ordered Na1.5Li0.5NpS3 [C2/m, No. 12], v_Np^{×}, under neptunium-rich conditions by ML-r2SCAN+rVV10 → formation energy 7.62 eV
InSb (111)A covered by ZnSb2O6 (101) by ML-r2SCAN+rVV10 (remark: this method failed a lab check) → work of separation 1.40 J/m²
film of In6WO12 (0001) on CuGaS2 (101) by ML-r2SCAN+rVV10 with HSE06 band edges → valence offset (film less substrate) -2.52 eV
O solute in Cu at 650 K by ML-DFT-r2SCAN → free energy of segregation to grain boundaries -0.83 eV
a-Ge2Se70Si28 by ML-r2SCAN+D3 (remark: a learned potential made the glass) → predicted gap without tail states 2.25 eV
orthorhombic CaSnO3, Tm_Ca by ML-DFT-HSE06 (remark: further charges may be stable; 4f levels left out) → transition level above valence band (+1/0) 4.19 eV
a-Al12As13S19Se43Te13 by ML-DFT-HSE06 (remark: a learned potential made the glass) → predicted gap without tail states 1.91 eV
Sr4Al3Ge [P-4m2] by ML-DFT-r2SCAN → shear modulus 21.8 GPa
Cu3ZnTe4 (copper zinc telluride) [P-43m, No. 215] by ML-rev-vdW-DF2 → predicted band gap 0.00 eV
Hf5Fe5Te2As3 [P-3m1] by ML-DFT-r2SCAN → shear modulus 53 GPa
Ag (100)/InGaZnO4 (11-20) by ML-r2SCAN+rVV10 with HSE06 band edges (remark: this method failed a lab check) → electron barrier 0.42 eV
Ta2CdSnTe3Se [Cm, No. 8] by ML-DFT-r2SCAN → mean lattice thermal conductivity with one isotope of each element at 300 K by the Boltzmann equation in r2SCAN 3.8 W/(m K)
B8P2N2O3 [P2/m, No. 10], (101) surface plane, from the bulk band edges by ML-DFT-HSE06 → ionization potential 6.00 eV
a-Ga10S62Sb16Si12 by ML-DFT-HSE06 (remark: a learned potential made the glass) → predicted gap without tail states 2.67 eV
SrIn4S7 [Pmmn], (011) surface by ML-r2SCAN+rVV10 → surface energy 0.54 J/m2
a-SiTaYOxNy (Si:Ta:Y = 48:43:9, O:N = 94:6) by an ML model of a learned potential → density 4.72 g/cm³